Estimated by a model fitted to DFT

At the ML-predicted r2SCAN level, Ti hopping via vacancies in Ge (Fd-3m) (diamond-cubic, on Ge's site, paired with a vacancy of Ge, charge -2) shows a hopping barrier for long-range diffusion of 1.28 eV.
At the ML-estimated HSE06 level, Na on Hf's site next to Zr on Hf's site in monoclinic HfO2 (remark: shallow levels aren't counted) shows a transition level above valence band (-1/-3) of 1.63 eV.
According to ML-HSE06, the Bi_Si-S_C complex in 3C-SiC has a complex binding energy for total charge +1 of -0.44 eV.
According to ML-HSE06, Ca on the Zr sublattice as a nearest neighbour of K at an interstitial site in monoclinic ZrO2 has a pair binding energy (Ca_Zr(-2) + K_i(+1) → Ca_Zr–K_i(-1)) of 0.72 eV.
According to ML-HSE06, Co_int carrying total charge +2 in TiO2 (rutile) has a migration barrier of 0.63 eV.
At the estimated HSE06 level, a Sc atom occupying a Ga site next to Sr replacing a Ga atom in β-Ga2O3 (remark: shallow levels aren't counted) shows a E(+1/0) − E_VBM of 0.64 eV.
According to estimated HSE06, interstitial P in the +3 charge state in Al2O3 (corundum) has a hopping barrier for long-range diffusion of 2.96 eV.
At the ML-estimated HSE06 level, the Mo_In-Si_O complex in c-In2O3 shows a binding energy with the Fermi level at mid-gap of -1.42 eV.
According to estimated HSE06, a nearest-neighbor pair of interstitial Li and a Be atom at an interstitial site in hexagonal BN has a binding energy at E_F = the conduction band's bottom of 1.03 eV.
According to ML-HSE06, Hf at a site normally held by Ga immediately neighbouring the V_Ga defect in cubic GaAs (remark: shallow levels aren't counted) has a 0/-1 thermodynamic level below the CBM of 1.14 eV.
According to estimated HSE06, the As-on-O substitution immediately neighbouring one C atom in place of a host O atom in α-quartz SiO2 (remark: shallow levels aren't counted) has a charge transition level (+1/0) below the conduction band minimum of 4.38 eV.
According to ML-HSE06, Al on the Sn sublattice immediately neighbouring La on the Sn sublattice in rutile SnO2 (P42/mnm) has a binding energy (positive if they attract) (Al_Sn(0) + La_Sn(+1) → Al_Sn–La_Sn(+1)) of 1.25 eV.
According to ML-predicted HSE06, a complex of a Ta atom occupying a Si site and substitutional Zn on the Si sublattice in Si2N2O (Cmc21) (remark: shallow levels aren't counted) has a thermodynamic +1/0 level above the valence band of 0.5 eV.
At the ML-HSE06 level, a complex of a Na_Sc substitution and Y on the Sc site in bixbyite Sc2O3 shows a complex binding energy, Na_Sc(0) + Y_Sc(0) → Na_Sc–Y_Sc(0) of 0.23 eV.
At the ML-HSE06 level, Zn on the Al site beside a Mg atom occupying an Al site in rhombohedral LaAlO3 shows a binding energy (positive if they attract) (Mg_Al(0) + Zn_Al(+1) → Mg_Al–Zn_Al(+1)) of 0.45 eV.
According to ML-predicted HSE06, Ti on the B site beside F in place of one As atom in zinc-blende BAs (remark: shallow levels aren't counted) has a CBM-referenced depth of ε(+1/0) of 1.05 eV.
At the ML-estimated HSE06 level, the Ni interstitial directly beside interstitial F in diamond (remark: shallow levels aren't counted) shows an energy of the 0/-1 transition above the valence band top of 3.34 eV.
At the estimated HSE06 level, a nearest-neighbor pair of an extra, interstitial nitrogen atom and hafnium at an indium site in zinc-blende InP shows an association energy for Hf_In(+1) + N_i(-1) → Hf_In–N_i(0) of 0.94 eV.
According to ML-estimated HSE06, the 1NN complex of one Cr atom in an interstitial position with a single S atom replacing O in hexagonal La2O3 (P-3m1) has a binding energy of the +6 complex of -0.52 eV.
At the ML-estimated HSE06 level, the Be_Zn-Mn_Zn pair in wurtzite ZnO shows a complex binding energy, Be_Zn(0) + Mn_Zn(+2) → Be_Zn–Mn_Zn(+2) of 0.18 eV.
At the ML-HSE06 level, P on the Si sublattice and a single C atom replacing Si on neighbouring sites in diamond cubic Si shows an association energy for C_Si(0) + P_Si(+1) + 2 e⁻ → C_Si–P_Si(-1) of 0.17 eV.
According to ML-predicted r2SCAN, the -2 state of the Ge interstitial in ZnTe (F-43m) (zinc-blende) has a migration barrier of 0.87 eV.
At the ML-estimated HSE06 level, the P_O-C_i pair in cuprite Cu2O shows a reaction energy gain for P_O(-1) + C_i(0) → P_O–C_i(-1) of 0.72 eV.
At the ML-estimated HSE06 level, the 1NN complex of a single Ga atom replacing Hf with the Li_i defect in HfZrO4 (Pc) (an ordered alloy) shows a complex binding energy for total charge +1 of 0.47 eV.
According to ML-predicted HSE06, interstitial Mn next to interstitial Ni in MgO (Fm-3m) has a binding energy for Mn_i(+2) + Ni_i(+2) → Mn_i–Ni_i(+4) of -1.28 eV.
At the ML-estimated r2SCAN level, Fe atom at an interstitial site, q = +2 in WSe2 (bulk 2H) shows a long-range migration barrier of 1 eV.
According to ML-predicted r2SCAN, diffusing W interstitials in the +1 charge state in CdTe (F-43m) (zinc-blende) has a kinetic barrier to long-range diffusion of 0.87 eV.
At the ML-HSE06 level, Se in place of one N atom beside As on the N site in wurtzite AlN (P63mc) (remark: shallow levels aren't counted) shows a +3/+2 thermodynamic level (from VBM) of 0.35 eV.
At the surrogate HSE06 level, a complex of silicon in place of one yttrium atom and a zinc atom occupying an yttrium site in cubic Y2O3 (Ia-3) shows a binding energy (positive if they attract) (Fermi level at mid-gap) of 0.82 eV.
According to ML-estimated HSE06, an extra, interstitial F atom beside substitutional O on the P sublattice in zinc-blende GaP (F-43m) (remark: shallow levels aren't counted) has a charge transition level (0/-2) below the conduction band minimum of 0.22 eV.
According to ML-estimated HSE06, the +2 state of Cr_i in GaN (P63mc) (wurtzite) has a migration energy of 1.52 eV.
According to ML-estimated HSE06, a nearest-neighbor pair of an oxygen interstitial and a rhenium atom occupying a calcium site in fluorite CaF2 has a reaction energy gain for Re_Ca(+3) + O_i(0) → Re_Ca–O_i(+3) of 0.28 eV.